P4/mmm CoPt(101) on F-43m ZnTe(110) by ML-r²SCAN+rVV10 with HSE06 band edges (remark: this method failed a lab check) -> Schottky barrier height for electrons 0.95 eV
NaYS2 (0001) covered by Nb4N5 (100), fit 4 by ML-r²SCAN+rVV10 with HSE06 band edges (remark: this method failed a lab check) -> Schottky barrier height for electrons 0.75 eV
InP (111)B covered by HfB2 (0001) by ML-r²SCAN+rVV10 with HSE06 band edges (remark: this method failed a lab check) -> Schottky barrier height for electrons 0.33 eV
AlAs (110) covered by Sb2Te (0001) by ML-r²SCAN+rVV10 with HSE06 band edges (remark: this method failed a lab check) -> Schottky barrier height for electrons 1.01 eV